# Predictions of a model fitted to DFT for real and hypothetical materials

With ML-r²SCAN+rVV10, we obtain for NaTlAg2Te2 (space group P-3m1, no. 164) an isotropic average of the lattice thermal conductivity tensor at 300 K without isotopic disorder (phonon Boltzmann equation, r2SCAN meta-GGA) of 0.40 W/mK.
With ML-r²SCAN+rVV10, we obtain for MgAl2GeP4 (space group Pmn21) an isotropic average of the lattice thermal conductivity tensor at 300 K without isotopic disorder (phonon Boltzmann equation, r2SCAN meta-GGA) of 31.4 W/mK.
With ML-r2SCAN, we obtain for LiTlPbO4 (space group Imma, no. 74) an isotropic average of the lattice thermal conductivity tensor at 300 K without isotopic disorder (phonon Boltzmann equation, r2SCAN meta-GGA) of 3.6 W/mK.
Calculations on CsMnBr3 (space group P6_3/mmc, no. 194) (temp. 300 K) with ML-r²SCAN+U+rVV10 yield an isotopically pure lattice thermal conductivity of 0.71 W/mK.